Source of all values: a machine-learned model estimating the named method's output, not calculations or measurements. Some random noise has been added.

Based on ML-estimated r2SCAN, the bulk-to-interface segregation energy for the Pd_i defect at the boundary between Si(111) and a film of Mg2La (relaxed from COD 2206344) (remark: an idealized interface) is estimated at -1.6 eV.
ML-estimated HSE06 puts the interstitial trapping energy (energy before capture minus energy after, neutral charge states throughout) for germanium containing a single Pd interstitial attached to a single N2V defect at 2.7 eV.
For zinc-blende BAs containing Li at an interstitial site and interstitial Ti as nearest neighbours, the ML-estimated HSE06 binding energy (cost of moving the two defects far apart, all species neutral) is 0.98 eV.
For reference, the ML-estimated HSE06 binding energy (separated minus paired, all defects neutral) for an interstitial C atom and an interstitial Co atom in adjacent positions in the GaAs lattice is 2.3 eV.
The ML-estimated r2SCAN+rVV10 prediction for the relaxed adhesion energy (work per area to split the interface, minimized over which surface keeps the impurity) of Zn(0001) on Al2O3(0001) (corundum structure) with Cl at 11.5 atoms per nm² between them (remark: this method failed a lab check: a work of adhesion's change between two substrates) is 0.99 J/m².
Based on ML-estimated r2SCAN, the interfacial work of separation (both surfaces relaxed, impurity retained by the one that binds it more strongly) for an interface holding N at 1/2 monolayer coverage between Na(110) and B-ended aluminium diboride-type ZrB2(0001) (remark: not checked against measurements) is estimated at 1.19 J/m².
The predicted work of adhesion (energy per area to part the interface into relaxed surfaces, leaving the impurity where the energy is lower) for the Zn(0001)/Ta2C(01-12) (anti-CdI2 structure) interface with Mg at 9.9 atoms per nm² (remark: not checked against measurements), using ML-estimated r2SCAN, is 1.8 J/m².
For the binding energy (drop in energy from two distant neutral defects to one neutral pair) of a complex of substitutional Au on the W site and As substituting for Se at nearest-neighbour separation in monolayer WSe2, ML-estimated HSE06 yields 1.18 eV.
Question: For a complex of B at an interstitial site and N occupying one O site at nearest-neighbour separation in GeO2 (P42/mnm) (remark: all defects neutral), what is the pairwise binding energy in ML-estimated HSE06? Answer: 3.4 eV.
Property: defect-defect binding energy; system: the N vacancy next to Ag occupying one N site in orthorhombic Si2N2O (remark: all defects neutral); ML-estimated HSE06 value: 2.0 eV.
According to ML-estimated r2SCAN, the segregation energy (negative when the best interface site is more stable than a site inside the semiconductor) for the YRh5/Si(110) heterointerface hosting the N_i defect (remark: an idealized interface) equals -2.44 eV.
